Q: What does ML-hybrid DFT (HSE06) give for VCoCsCl6 (space group C2)?
A: The predicted Eg is 3.0 eV.

Task: estimate the ML-r2SCAN+rVV10 result for C49 ZrSi2 (010) on top of tetragonal Ba2ZrO4 (001) (remark: this method failed a lab check).
Answer: work of separation 1.3 J m⁻²

Task: estimate the ML-r2SCAN+rVV10 result for Sn3Zn4Y16Te4Se9 (space group Cmmm).
Answer: predicted Eg 0.0 eV

Task: estimate the ML-r2SCAN+rVV10 result for tetragonal NaMgAs (001) on top of perovskite Ti3AlN (110) (remark: this method failed a lab check).
Answer: work of separation 1.7 J m⁻²